Rough figures, taken from calculations and perturbed at random

β-Ga2O3 (C2/m), H in an interstitial position neighboring a Be atom occupying a Ga lattice site (H(i)–Be(Ga)); approximate HSE06 hybrid DFT; binding energy Eb (positive = bound) for EF at the CBM: 1.14 eV
alpha-Al2O3, H in an interstitial position neighboring a Hf atom occupying an Al lattice site (H(i)–Hf(Al)); approximate HSE06 hybrid DFT (remark: some electrons of Hf_Al(-2) may be the host's own); binding energy Eb (positive = bound) for EF at the CBM: 0.52 eV
2H-MoS2 (P6_3/mmc), S vacancy defect neighboring an O atom occupying a S lattice site (v(S)–O(S)); approximate HSE06 hybrid DFT; binding energy Eb (positive = bound) for EF at the CBM: 0.28 eV
zincblende InP (F-43m), In vacancy defect neighboring a Be atom occupying an In lattice site (v(In)–Be(In)); approximate HSE06 hybrid DFT (remark: Be_In–v_In(0) can rearrange into a lower defect; the host may rearrange around Be_In–v_In(0); Be_In–v_In can rearrange into a lower defect; v_In(0) can rearrange into a lower defect; the host may rearrange around v_In(0); v_In can rearrange into a lower defect); binding energy Eb (positive = bound) for (Be(In)-v(In))^{0} from Be(In)^{-} + v(In)^{0} + h⁺: 2.33 eV
sinoite (Si2N2O), Si vacancy defect neighboring an O vacancy defect (v(Si)–v(O)); approximate HSE06 hybrid DFT (remark: the host may rearrange around v_O–v_Si(+2); a lower state of v_O–v_Si(+2) may be missing; v_Si can rearrange into a lower defect); binding energy Eb (positive = bound) for (v(O)-v(Si))^{2+} from v(O)^{2+} + v(Si)^{0}: 4.1 eV
monoclinic HfO2 (P2_1/c), Zr atom occupying a Hf lattice site neighboring a F atom occupying an O lattice site (Zr(Hf)–F(O)); approximate HSE06 hybrid DFT; binding energy Eb (positive = bound) for (F(O)-Zr(Hf))^{0} from F(O)^{0} + Zr(Hf)^{0}: 0.4 eV
β-Si3N4, N vacancy defect neighboring a B atom occupying a Si lattice site (v(N)–B(Si)); approximate HSE06 hybrid DFT; binding energy Eb (positive = bound) for neutral defects: 4.67 eV
ZB GaAs, As vacancy defect neighboring a Be atom occupying a Ga lattice site (v(As)–Be(Ga)); approximate HSE06 hybrid DFT (remark: v_As can rearrange into a lower defect); binding energy Eb (positive = bound) for EF at midgap: 0.78 eV
zincite (ZnO), Na atom occupying a Zn lattice site neighboring an Al atom occupying a Zn lattice site (Na(Zn)–Al(Zn)); approximate HSE06 hybrid DFT (remark: a level of Na_Zn may be missing); binding energy Eb (positive = bound) for EF at the VBM: 0.63 eV
wurtzite BeO, Li atom occupying a Be lattice site neighboring a F atom occupying an O lattice site (Li(Be)–F(O)); approximate HSE06 hybrid DFT; binding energy Eb (positive = bound) for EF at the VBM: 0.36 eV
4H-SiC, Ti atom occupying a Si lattice site neighboring a Ge atom occupying a Si lattice site (Ti(Si)–Ge(Si)); approximate HSE06 hybrid DFT; binding energy Eb (positive = bound) for (Ge(Si)-Ti(Si))^{0} from Ge(Si)^{0} + Ti(Si)^{0}: 0.09 eV
rutile GeO2 (P4_2/mnm), Si atom occupying a Ge lattice site neighboring a N atom occupying an O lattice site (Si(Ge)–N(O)); approximate HSE06 hybrid DFT; binding energy Eb (positive = bound) for (N(O)-Si(Ge))^{0} from N(O)^{0} + Si(Ge)^{0}: 0.29 eV
diamond cubic Si (Fd-3m), B on Si's site next to interstitial Ni; approximate HSE06 hybrid DFT; binding energy Eb (positive = bound) for EF at midgap: 0.08 eV
c-In2O3, O vacancy defect neighboring an In vacancy defect (v(O)–v(In)); approximate HSE06 hybrid DFT (remark: the host may rearrange around v_In–v_O(+3); v_In(+2) can rearrange into a lower defect; the host may rearrange around v_In(+2)); binding energy Eb (positive = bound) for Fermi level at the host's own trapped hole's level: 0.44 eV
hexagonal GaN, N self-interstitial neighboring a S atom occupying a N lattice site (N(i)–S(N)); approximate HSE06 hybrid DFT; binding energy Eb (positive = bound) for (S(N)-N(i))^{0} from S(N)^{+} + N(i)^{-}: 0.88 eV
InGaZnO4 (P2/m), In vacancy defect neighboring a N atom occupying an O lattice site (v(In)–N(O)), an ordered alloy; approximate HSE06 hybrid DFT (remark: the host may rearrange around v_In(0)); binding energy Eb (positive = bound) for neutral defects: 3.18 eV
rutile SnO2, H in an interstitial position neighboring an In atom occupying a Sn lattice site (H(i)–In(Sn)); approximate HSE06 hybrid DFT; binding energy Eb (positive = bound) for EF at the CBM: 0.38 eV
zincblende Si0.5Ge0.5, Ge vacancy defect neighboring a P atom occupying a Ge lattice site (v(Ge)–P(Ge)), an ordered alloy; approximate HSE06 hybrid DFT (remark: P_Ge–v_Ge(-1) can rearrange into a lower defect; the host may rearrange around P_Ge–v_Ge(-1); P_Ge–v_Ge can rearrange into a lower defect; v_Ge(-3) can rearrange into a lower defect); binding energy Eb (positive = bound) for EF at the CBM: 0.88 eV
rhombohedral perovskite LaAlO3, H in an interstitial position neighboring a Mg atom occupying an Al lattice site (H(i)–Mg(Al)); approximate HSE06 hybrid DFT; binding energy Eb (positive = bound) for neutral defects: 5.18 eV
monoclinic ZrO2 (P21/c), Ca on Zr's site next to interstitial F; approximate HSE06 hybrid DFT (remark: Ca_Zr–F_i can rearrange into a lower defect; F_i can rearrange into a lower defect); binding energy Eb (positive = bound) for (Ca(Zr)-F(i))^{3-} from Ca(Zr)^{2-} + F(i)^{-}: 0.25 eV
low quartz (SiO2), Ge atom occupying a Si lattice site neighboring an Al atom occupying a Si lattice site (Ge(Si)–Al(Si)); approximate HSE06 hybrid DFT; binding energy Eb (positive = bound) for (Al(Si)-Ge(Si))^{-} from Al(Si)^{-} + Ge(Si)^{0}: -0.03 eV
C (Fd-3m), C self-interstitial neighboring substitutional B (C(i)–B(C)); approximate HSE06 hybrid DFT; binding energy Eb (positive = bound) for neutral defects: 2.7 eV
h-BN, H in an interstitial position neighboring a N-on-B antisite defect (H(i)–N(B)); approximate HSE06 hybrid DFT; binding energy Eb (positive = bound) for (N(B)-H(i))^{+} from N(B)^{0} + H(i)^{+}: 1.73 eV
2H-AlN, Sc atom occupying an Al lattice site neighboring a C atom occupying a N lattice site (Sc(Al)–C(N)); approximate HSE06 hybrid DFT; binding energy Eb (positive = bound) for EF at midgap: -0.31 eV
zincblende GaP (F-43m), P vacancy defect neighboring a Si atom occupying a Ga lattice site (v(P)–Si(Ga)); approximate HSE06 hybrid DFT (remark: Si_Ga–v_P can rearrange into a lower defect; v_P can rearrange into a lower defect); binding energy Eb (positive = bound) for (Si(Ga)-v(P))^{-} from Si(Ga)^{+} + v(P)^{2-}: 1.08 eV
HfSiO4 (I41/amd), Si on Hf's site next to a vacancy of O; approximate HSE06 hybrid DFT; binding energy Eb (positive = bound) for (Si(Hf)-v(O))^{2+} from Si(Hf)^{0} + v(O)^{2+}: 1.44 eV
cubic AlAs, As vacancy defect neighboring a Si atom occupying an Al lattice site (v(As)–Si(Al)); approximate HSE06 hybrid DFT (remark: Si_Al–v_As can rearrange into a lower defect); binding energy Eb (positive = bound) for (Si(Al)-v(As))^{0} from Si(Al)^{+} + v(As)^{-}: 0.98 eV
CuAu-type In0.5Ga0.5As, Zn atom occupying a Ga lattice site neighboring a Si atom occupying an In lattice site (Zn(Ga)–Si(In)), an ordered alloy; approximate HSE06 hybrid DFT; binding energy Eb (positive = bound) for EF at the VBM: 0.41 eV
rutile (TiO2), Nb atom occupying a Ti lattice site neighboring a Mg atom occupying a Ti lattice site (Nb(Ti)–Mg(Ti)); approximate HSE06 hybrid DFT (remark: sensitive to the host's soft mode; the host may rearrange around Mg_Ti–Nb_Ti(+1)); binding energy Eb (positive = bound) for (Mg(Ti)-Nb(Ti))^{+} from Mg(Ti)^{0} + Nb(Ti)^{+}: 0.09 eV
MgO (Fm-3m), N on O's site next to a vacancy of O; approximate HSE06 hybrid DFT; binding energy Eb (positive = bound) for neutral defects: 2.22 eV